Estimates from a network trained on simulations

| formula | space group | system | functional | result |
|---|---|---|---|---|
| CeGaO3 | Pnma | (010) surface | ML-r2SCAN+U | ionization potential 3.84 eV |
| BaPt2Si2 | P21/c | (011) surface | ML-r2SCAN meta-GGA | work function 2.80 eV |